Estimated by a model fitted to DFT

According to surrogate r2SCAN+rVV10, hexagonal Cd(10-10) on L12 NbRh<sub>3</sub>(100) has a work of separation of 3.28 J/m².

At the surrogate r2SCAN+rVV10 level, cubic ScPt(110) on orthorhombic In<sub>4</sub>Te<sub>3</sub>(010) (remark: this method failed a lab check: work of separation) shows a work of separation of 0.83 J/m².

According to surrogate r2SCAN+rVV10, P63/mmc NbSe2(0001) on I41/amd YPO4(100) (remark: this method failed a lab check: work of separation) has a work of separation of 0.4 J/m².

At the surrogate r2SCAN+rVV10 level, α-W(111) on wurtz-stannite Cu<sub>2</sub>CdSiSe<sub>4</sub>(010) (remark: this method failed a lab check: work of separation) shows a work of separation of 2.28 J/m².

According to surrogate r2SCAN+rVV10, bct Pa(110) on hexagonal Hf<sub>5</sub>Al<sub>3</sub>N(0001) has a work of separation of 4.05 J/m².

At the surrogate r2SCAN+rVV10 level, orthorhombic ZrSi(010) on CsCl-type NdCd(100) shows a work of separation of 2.89 J/m².

At the surrogate r2SCAN+rVV10 level, tetragonal SrGa<sub>4</sub>(103) on cubic ScPt<sub>3</sub>(100) shows a work of separation of 3.25 J/m².

At the surrogate r2SCAN+rVV10 level, trigonal Ag<sub>2</sub>F(10-10) on tetragonal SrGa<sub>4</sub>(101) shows a work of separation of 2.46 J/m².

At the surrogate r2SCAN+rVV10 level, CsCl-type SmRh(110) on hexagonal V<sub>2</sub>AlC(0001) shows a work of separation of 3.69 J/m².

According to surrogate r2SCAN+rVV10, tetragonal W<sub>5</sub>Si<sub>3</sub>(101) on orthorhombic Fe<sub>3</sub>Al<sub>2</sub>Si<sub>4</sub>(010) has a work of separation of 3.79 J/m².

According to surrogate r2SCAN+rVV10, hexagonal ZrB<sub>2</sub>(10-11) on cubic NaBr(100) (remark: this method failed a lab check: work of separation) has a work of separation of 0.55 J/m².

According to surrogate r2SCAN+rVV10, γ′-Cu<sub>3</sub>Al(100) on tetragonal Ba<sub>4</sub>As<sub>2</sub>O(101) (remark: this method failed a lab check: work of separation) has a work of separation of 1.13 J/m².

According to surrogate r2SCAN+rVV10, tetragonal NbP(103) on CsCl-type PrHg(110) has a work of separation of 2.14 J/m².

At the surrogate r2SCAN+rVV10 level, emplectite BiCuS<sub>2</sub>(001) on orthorhombic Ba<sub>2</sub>ZnBi<sub>2</sub>(010) shows a work of separation of 0.69 J/m².

At the surrogate r2SCAN+rVV10 level, TaN(10-10) (P-6m2) on rhombohedral CuAlO<sub>2</sub>(01-12) (remark: this method failed a lab check: work of separation) shows a work of separation of 2.07 J/m².

According to surrogate r2SCAN+rVV10, Fd-3m LuIr2(111) on P4/mmm NbRu(101) has a work of separation of 5.05 J/m².